This document contains no calculations or measurements, only machine-learned estimates of what each named method would give. Some random noise has been added.

According to ML-HSE, the total vacancy-dopant binding energy for a dopant-vacancy complex of composition Al4V in Si (remark: all defects neutral) equals 4.41 eV.
Result for the S_{Si}-S_{Si} associate in zinc-blende Si0.5Ge0.5 (an ordered alloy), ML-HSE level, pairing energy (isolated defects minus complex) for neutral pair from neutral constituents: about 0.84 eV.
For a cluster of three Zn and one B substituted next to a vacancy in diamond-cubic germanium, the total binding energy (fully separated minus clustered, neutral charge states throughout) at the ML-HSE level of theory is about 2.67 eV.
The ML-HSE data give the pair binding energy (neutral defects, > 0 is attractive) for the Fe–Fe complex (FeSi–FeSi) in diamond cubic Si (Fd-3m, no. 227) as 0.8 eV.
Q: What is the ML-HSE binding energy E_b (positive if bound) for neutral defects for the complex formed by a Ni substitutional on Ge and a Ni substitutional on Si (Ni(Ge)–Ni(Si)) in zinc-blende Si₀.₅Ge₀.₅ (an ordered alloy)? A: 0.2 eV.
Based on ML-HSE, the binding energy of the complex (neutral defects, energy released on pairing) for the B<sub>Ge</sub>–Fe<sub>i</sub> complex in zinc blende Si<sub>0.5</sub>Ge<sub>0.5</sub> (modeled as an ordered alloy) is estimated at 1.3 eV.
Density functional theory with ML-HSE puts the capture energy (drop in energy on adding one neutral interstitial to the neutral cluster) for the complex formed when an extra Fe atom between lattice sites joins the C3V cluster in α-Ge at 3.1 eV.
Method: ML-HSE; property: binding energy for neutral defects (energy released on pairing); structure: Cr on Ge's site next to Y on Si's site in zinc-blende SiGe (F-43m, an ordered alloy); value: 2.2 eV.
Note on the Sc_{i}-Ca_{Ge} complex in zincblende SiGe (chemically ordered alloy): binding energy (positive if they attract) (between neutral defects) with ML-HSE is 2.99 eV.
At the ML-HSE level, the total neutral-cluster binding energy for the dopant-decorated vacancy B2Al2V in germanium (Ge) is 0.7 eV.
Result for a monovacancy with two In and two Sn substituted in its first shell in diamond cubic Si, ML-HSE level, total association energy (energy released when the vacancy and all dopants come together, all species neutral): about 5.37 eV.
